Learned estimates of DFT results for possibly hypothetical materials

compound  space group  method  result
monoclinic Ta8Ga2In  No. 12  ML-r²SCAN  absorption cross section per particle volume (C_abs/V) for a small sphere immersed in water, 400 to 700 nm 12 μm²/μm³
triclinic Mg3P2O2Se6  No. 1  ML-r2SCAN+rVV10  elastic stiffness constant C13 19 GPa